{"formula": "Hf3Ga2Sn3Se9S3", "sg": "Pnma", "xc": "ML-DFT (r2SCAN)", "me* [mₑ]": 0.8}
{"formula": "NaGeSn₂", "sg": "P1, #1", "xc": "ML-DFT (r2SCAN)", "average lattice thermal conductivity κL at 300 K without isotope scattering (Boltzmann transport equation, r2SCAN) [W/mK]": 0.7}
{"formula": "P-3m1 MgBr2(0001) on F-43m CdS(110)", "xc": "ML-r2SCAN+rVV10 with HSE06 band edges", "valence band step from CdS to MgBr₂ [eV]": -1.4}
{"formula": "glassy Sb₃₂Te₂₅Se₄₃ (at.%)", "xc": "ML-r2SCAN with HSE06's shift", "remark": "a learned potential made the glass; this method failed a lab check", "estimated Tauc band gap [eV]": 0.9}
{"formula": "Y₃Cd/a-HfSiO₄ interface", "xc": "ML-DFT (r2SCAN)", "remark": "a learned potential made the glass", "work per unit area to separate the interface without relaxation [J/m2]": 3.0}
{"formula": "RaCd₃HgTe₄S", "sg": "P1̄, #2", "xc": "ML-r2SCAN+rVV10", "estimated band gap [eV]": 1.3}
{"formula": "K3Rb3Np4S14", "sg": "Cmmm", "xc": "ML-hybrid DFT (HSE06)", "estimated band gap [eV]": 0.5}
{"formula": "Ga₂GeSe₄", "sg": "C2/m, #12", "xc": "ML-hybrid DFT (HSE06)", "estimated band gap [eV]": 0.5}
{"formula": "YBi₂O₄Br", "sg": "P4/mmm, #123", "xc": "ML-GW (G₀W₀@r2SCAN)", "estimated band gap [eV]": 2.8}
{"formula": "GaPOSe₃", "sg": "P1, #1", "xc": "ML-DFT (r2SCAN)", "remark": "without LO-TO splitting", "highest-frequency Γ mode without LO–TO splitting [cm⁻¹]": 968}
{"formula": "interface of Ca₀.₅Pb₀.₅TiO₃ with KTa₀.₅Nb₀.₅O₃ grown on NdScO₃(001)", "xc": "an ML model of a dielectric-dependent hybrid + spin-orbit coupling", "remark": "this method failed a lab check", "valence band step from KTa₀.₅Nb₀.₅O₃ to Ca₀.₅Pb₀.₅TiO₃ [eV]": 1.1}
{"formula": "YZnIn2Ga5Ni7", "sg": "P-3m1", "xc": "ML-DFT (r2SCAN)", "bulk modulus B0 [GPa]": 127}
{"formula": "In₂GeS₄", "sg": "Pbcm, #57", "xc": "ML-DFT (r2SCAN)", "shear modulus G [GPa]": 22}
{"formula": "Ru(112̄0) contact to SnS₂ monolayer", "xc": "ML-r2SCAN+rVV10", "energy per unit area to separate the interface into unrelaxed slabs [J/m2]": 7.4}
{"formula": "ordered AgInSe₀.₅S₁.₅", "sg": "C2, #5", "case": "H in an interstitial position, at the chemical potential limit most favorable to the defect", "xc": "ML-r2SCAN+rVV10 with HSE06 band edges", "remark": "further charges may be stable", "formation energy with the Fermi level at midgap [eV]": 1.1}
{"formula": "BeAu contact to AlGaAs₂(001)", "xc": "ML-DFT (r2SCAN)", "interfacial energy per unit area (γ_int) [J/m2]": 0.8}
{"formula": "orthorhombic RuP₂(001) deposited on orthorhombic Ag₂GeS₃(100)", "xc": "ML-r2SCAN+rVV10", "remark": "this method failed a lab check", "work of separation per unit area [J/m2]": 1.2}
{"formula": "cubic GeTe(100) on top of P-AuBr(001)", "xc": "ML-r2SCAN+rVV10 with HSE06 band edges", "valence band step from AuBr to GeTe [eV]": 1.5}
{"formula": "Pd₂Br₃F₁₃(101̄)", "sg": "P1̄, #2", "xc": "ML-DFT (r2SCAN)", "surface energy γ [J/m2]": 0.1}
{"formula": "bilayer LuAgP2Se6", "xc": "ML-r2SCAN+rVV10", "remark": "this method failed a lab check", "separation energy per unit area [J/m2]": 0.26}
{"formula": "Bi", "sg": "R3̄m, #166", "case": "single selenium impurity atom", "xc": "ML-r2SCAN+rVV10", "solution energy E_sol (elemental solute reference) [eV]": -0.1}
{"formula": "Ru(0001) contact to GaTe monolayer", "xc": "ML-r2SCAN+rVV10 with HSE06 band edges", "remark": "this method failed a lab check", "ΦBn [eV]": 0.7}
{"formula": "trigonal SrMg₂As₂(0001) on top of cubic Li₂AgSb(110)", "xc": "ML-r2SCAN+rVV10 with HSE06 band edges", "valence band step from Li₂AgSb to SrMg₂As₂ [eV]": -1.4}
{"formula": "glassy (Ta₂O₅)₀.₂₄₅(HfO₂)₀.₃₈₄(ZrO₂)₀.₂₉₁(La₂O₃)₀.₀₇₉", "xc": "ML-r2SCAN with HSE06's shift", "remark": "a learned potential made the glass; this method failed a lab check", "estimated Tauc band gap [eV]": 4.9}